Zr3Zn/amorphous Al2O3 gate stack / ML-r2SCAN (remark: a learned potential made the glass; this method failed a lab check) / effective work function 3.71 eV
crystalline Zr3Nb on amorphous Al2O3 / ML-r2SCAN (remark: a learned potential made the glass; this method failed a lab check) / effective work function 3.67 eV
AgFe/amorphous Al2O3 gate stack, with 2 interfacial O atoms per nm² / ML-r2SCAN (remark: a learned potential made the glass; this method failed a lab check) / effective work function 4.63 eV
Pb3Ti/amorphous Al2O3 gate stack / ML-r2SCAN (remark: a learned potential made the glass; this method failed a lab check) / effective work function 4.03 eV
InNi/amorphous SiO2 gate stack / ML-r2SCAN (remark: a learned potential made the glass; this method failed a lab check) / effective work function 4.08 eV
AuSi3/amorphous HfO2 gate stack / ML-r2SCAN (remark: a learned potential made the glass; this method failed a lab check) / effective work function 3.76 eV
crystalline NbTc/amorphous HfO2 gate stack / ML-r2SCAN (remark: a learned potential made the glass; this method failed a lab check) / effective work function 3.98 eV
crystalline Re/amorphous HfO2 gate stack, with 7 interfacial O atoms per nm² / ML-r2SCAN (remark: a learned potential made the glass; this method failed a lab check) / effective work function 4.95 eV
OsTa/amorphous Al2O3 gate stack / ML-r2SCAN (remark: a learned potential made the glass; this method failed a lab check) / effective work function 4.00 eV
Ni3Ta on amorphous Al2O3 with 7 O/nm² between them / ML-r2SCAN (remark: a learned potential made the glass; this method failed a lab check) / effective work function 5.01 eV
Pb3Ni on amorphous ZrO2 / ML-r2SCAN (remark: a learned potential made the glass; this method failed a lab check) / effective work function 4.17 eV
crystalline Ta3Ca on amorphous SiO2 / ML-r2SCAN (remark: a learned potential made the glass; this method failed a lab check) / effective work function 3.19 eV
largely disordered Sr3Ir/amorphous SiO2 gate stack / ML-r2SCAN (remark: a learned potential made the glass; this method failed a lab check) / effective work function 2.82 eV
crystalline Nb3Pt/amorphous ZrO2 gate stack / ML-r2SCAN (remark: a learned potential made the glass; this method failed a lab check) / effective work function 3.81 eV
crystalline Hf3AlN4/amorphous Al2O3 gate stack / ML-r2SCAN (remark: a learned potential made the glass; this method failed a lab check) / effective work function 4.51 eV
crystalline Nb3YN4/amorphous Al2O3 gate stack / ML-r2SCAN (remark: a learned potential made the glass; this method failed a lab check) / effective work function 3.67 eV
crystalline Al3Ti/amorphous HfO2 gate stack / ML-r2SCAN (remark: a learned potential made the glass; this method failed a lab check) / effective work function 3.58 eV
crystalline MoTiC2 on amorphous ZrO2 / ML-r2SCAN (remark: a learned potential made the glass; this method failed a lab check) / effective work function 4.19 eV
crystalline NiZrN2/amorphous ZrO2 gate stack, with 7 interfacial O atoms per nm² / ML-r2SCAN (remark: a learned potential made the glass; this method failed a lab check) / effective work function 4.31 eV
crystalline NiSiN2/amorphous ZrO2 gate stack, with 2 interfacial O atoms per nm² / ML-r2SCAN (remark: a learned potential made the glass; this method failed a lab check) / effective work function 4.26 eV
crystalline Zr3ScN4/amorphous HfO2 gate stack, with 2 interfacial O atoms per nm² / ML-r2SCAN (remark: a learned potential made the glass; this method failed a lab check) / effective work function 3.89 eV
VTi on amorphous SiO2 / ML-r2SCAN (remark: a learned potential made the glass; this method failed a lab check) / effective work function 3.79 eV
crystalline Pt3W/amorphous Al2O3 gate stack, with 4.5 interfacial O atoms per nm² / ML-r2SCAN (remark: a learned potential made the glass; this method failed a lab check) / effective work function 5.75 eV
Ir3Y on amorphous ZrO2 / ML-r2SCAN (remark: a learned potential made the glass; this method failed a lab check) / effective work function 4.04 eV
crystalline Zr3WN4 on amorphous HfSiO4 / ML-r2SCAN (remark: a learned potential made the glass; this method failed a lab check) / effective work function 4.60 eV
Pb3Cu/amorphous ZrO2 gate stack / ML-r2SCAN (remark: a learned potential made the glass; this method failed a lab check) / effective work function 4.16 eV
AlCr/amorphous ZrO2 gate stack / ML-r2SCAN (remark: a learned potential made the glass; this method failed a lab check) / effective work function 3.65 eV
crystalline Tc/amorphous HfSiO4 gate stack, with 4.5 interfacial O atoms per nm² / ML-r2SCAN (remark: a learned potential made the glass; this method failed a lab check) / effective work function 4.92 eV
Zr3Ni/amorphous HfO2 gate stack / ML-r2SCAN (remark: a learned potential made the glass; this method failed a lab check) / effective work function 3.50 eV
Zr3Mg on amorphous ZrO2 with 2 O/nm² between them / ML-r2SCAN (remark: a learned potential made the glass; this method failed a lab check) / effective work function 3.57 eV
Al3Mo/amorphous ZrO2 gate stack / ML-r2SCAN (remark: a learned potential made the glass; this method failed a lab check) / effective work function 3.68 eV
AuCo/amorphous Al2O3 gate stack / ML-r2SCAN (remark: a learned potential made the glass; this method failed a lab check) / effective work function 4.82 eV